Calculated results with some random noise added

Formula & Symmetry & Case & Method & Remark & Result \\
\hline
cubic Sc2O3 & - & Mg on Sc's site next to Mg on Sc's site & approximate HSE06 & - & binding energy with pair and constituents neutral 1.09 eV \\
silicon & - & Pt on Si's site next to interstitial Li & approximate HSE06 & - & binding energy of the +1 complex 0.26 eV \\
monoclinic HfO2 & - & Ca on Hf's site next to Si on Hf's site & approximate HSE06 & - & binding energy of the complex formed via Ca_Hf(-2) + Si_Hf(0) → Ca_Hf–Si_Hf(-2) 0.65 eV \\
wurtzite GaN & - & first-neighbour pair formed by Mg substituting for Ga and an empty Ga lattice site & approximate HSE06 & the host may rearrange around Mg_Ga–v_Ga(0); Mg_Ga–v_Ga can rearrange into a lower defect & binding energy of the neutral pair 1.18 eV \\
β-Si3N4 & - & 1NN complex of Al at a site normally held by Si with the Si-on-N substitution & approximate HSE06 & - & binding energy for Al_Si(-1) + Si_N(+1) → Al_Si–Si_N(0) 0.12 eV \\
monoclinic ZrO2 & - & C_O-Ge_Zr pair & approximate HSE06 & the host may rearrange around C_O(+4) & pair binding energy (C_O(+4) + Ge_Zr(0) → C_O–Ge_Zr(+4)) 2.35 eV \\
rhombohedral LaAlO3 & R-3c & vacancy of Al next to interstitial H & approximate HSE06 & the host may rearrange around v_Al–H_i(0) & binding energy in the neutral charge state 6.28 eV \\
cubic CdTe & - & Na atom occupying a Cd site paired with P on the Te site & approximate HSE06 & the host may rearrange around Na_Cd–P_Te(0); a lower state of Na_Cd–P_Te(0) may be missing & binding energy (positive if they attract) (between neutral defects) 0.82 eV \\
diamond & - & 1NN complex of the S-on-C substitution with one Be atom in place of a host C atom & approximate HSE06 & - & binding energy with the Fermi level at the valence band's top 2.93 eV \\
bulk 2H-MoS2 & - & Ti on Mo's site next to a vacancy of S & approximate HSE06 & - & binding energy at E_F = the valence band's top 0.59 eV \\
α-BeO & - & Li on Be's site next to Li on Be's site & approximate HSE06 & - & binding energy evaluated at mid-gap -0.49 eV \\
CaF2 & Fm-3m & Y_Ca-H_i pair & approximate HSE06 & the host may rearrange around Y_Ca–H_i(-1) & energy lowering upon pairing, Y_Ca(0) + H_i(-1) → Y_Ca–H_i(-1) 0.24 eV \\
zinc-blende SiGe & - & single Sb atom replacing Si paired with Sb substituting for Si at nearest-neighbour distance, an ordered alloy & approximate HSE06 & - & energy gain upon Sb_Si(+1) + Sb_Si(+1) → Sb_Si–Sb_Si(+2) -0.13 eV \\
hafnon, HfSiO4 & - & nearest-neighbor pair of the O vacancy and P at a Si site & approximate HSE06 & - & binding energy (positive if they attract) (P_Si(+1) + v_O(0) → P_Si–v_O(+1)) 0.8 eV \\
germanium & - & interstitial H beside Sb replacing a Ge atom & approximate HSE06 & - & binding energy, neutral complex from neutral partners 1.25 eV \\
wurtzite ZnO & - & Na-on-Zn substitution in the first coordination shell of Ag occupying one Zn site & approximate HSE06 & a level of Na_Zn may be missing & energy gain upon Ag_Zn(+1) + Na_Zn(-1) → Ag_Zn–Na_Zn(0) 0.59 eV \\
hexagonal BN & - & O_N-V_N complex & approximate HSE06 & O_N–v_N can rearrange into a lower defect & binding energy with the Fermi level at the valence band's top -1.05 eV \\
bixbyite In2O3 & Ia-3 & nearest-neighbor pair of Sn in place of one In atom and a F atom occupying an O site & approximate HSE06 & - & binding energy (positive if they attract) (between neutral defects) -0.8 eV \\
zinc-blende ZnS & - & Cl on S's site next to a vacancy of Zn & approximate HSE06 & - & neutral binding energy 3.75 eV \\
4H-SiC & - & Cl_C-F_i complex & approximate HSE06 & - & binding energy (Fermi level at the conduction band's bottom) 0.53 eV \\
sapphire (Al2O3) & - & Ga_Al-Zn_Al pair & approximate HSE06 & some electrons of Ga_Al–Zn_Al(-3) may be the host's own; some electrons of Ga_Al(-2) may be the host's own & complex binding energy with E_F at the conduction band's bottom -0.88 eV \\
quartz (SiO2) & P3221 & Ga on the Si site next to substitutional Sn on the Si sublattice & approximate HSE06 & some electrons of Ga_Si–Sn_Si(-2) may be the host's own & fixed-charge binding energy for Ga_Si(-1) + Sn_Si(-1) → Ga_Si–Sn_Si(-2) -0.9 eV \\
zinc-blende GaAs & - & Se replacing an As atom beside Cu at a Ga site & approximate HSE06 & - & energy released by the reaction Cu_Ga(-2) + Se_As(+1) → Cu_Ga–Se_As(-1) 0.46 eV \\
Hf0.5Zr0.5O2 in hafnia's polar orthorhombic form, with Hf and Zr in alternate (001) planes & - & F on O's site next to Y on Zr's site & approximate HSE06 & the host may rearrange around Y_Zr(+1) & binding energy (positive if they attract) (Fermi level at the host's own trapped hole's level) 0.17 eV \\
bixbyite Y2O3 & - & first-neighbour pair formed by a vacancy on the Y sublattice and the O vacancy & approximate HSE06 & - & Fermi-level-dependent binding energy at mid-gap 3.01 eV \\
bulk 2H-WS2 & - & rhenium substituting for tungsten paired with a vacant tungsten site & approximate HSE06 & the donor level of Re_W is probably too deep & complex binding energy for total charge -1 0.92 eV \\
wurtzite AlN & - & Hf_Al-Zn_Al pair & approximate HSE06 & - & binding energy of the +1 complex 0.11 eV \\
InGaZnO4 & P2/m & complex of Al replacing a Ga atom and Sn in place of one Ga atom, an ordered alloy & approximate HSE06 & - & neutral-state association energy -0.03 eV \\
sinoite (Si2N2O) & - & B on Si's site next to B on Si's site & approximate HSE06 & the host may rearrange around B_Si–B_Si(0) & binding energy (positive if they attract) (between neutral defects) 1.37 eV \\
rock-salt MgO & - & Al on Mg's site next to Li on Mg's site & approximate HSE06 & - & binding energy in the neutral charge state 6.08 eV \\